Neural-network predictions (not first-principles results):

compound & space group & functional & E_f [eV/atom] \\
\hline
CsCaBaScS & Pnma & ML-HSE06+D3 & -0.79 \\
C9H7FeO4 & P-1 & ML-r²SCAN+rVV10 & -0.37 \\
Ti4AsTe5 & C2/m, no. 12 & ML-r2SCAN & -0.86 \\
Ca3Mn4S8 & C2/m & ML-r2SCAN & -1.52 \\
Ge3AsTe3 & R3m, no. 160 & ML-LAK & 0.00 \\
ThTiN2 & R-3m, no. 166 & ML-r2SCAN & -1.67 \\
U4IBr8Cl3O4 & P-1 & ML-r²SCAN+U+rVV10 & -1.98 \\
Ce2Ir3Sn5 & Cmc21, no. 36 & ML-r2SCAN & -0.68 \\
Mg2Al2NiIr & P-6 & ML-r2SCAN & -0.48 \\
HfTiBiP & P-3m1, no. 164 & ML-r2SCAN & -0.90 \\
ordered V2Zn0.6Cd0.4IrO6 & P21/c, no. 14 & ML-r2SCAN & -1.96 \\
YSnBi2 & I4/mmm & ML-r²SCAN+rVV10 & -0.45 \\
Ca2Pd3Ga4Ge & P63/mmc, no. 194 & ML-r2SCAN & -0.67 \\
Ca4La2As6Pt2Rh & P4/nmm & ML-r2SCAN & -1.31 \\
Ba2TaNbFeNiTe4 & I-4m2, no. 119 & ML-r2SCAN & -0.80 \\
BaSc2Bi2S & P4/mmm, no. 123 & ML-r²SCAN+rVV10 & -1.35 \\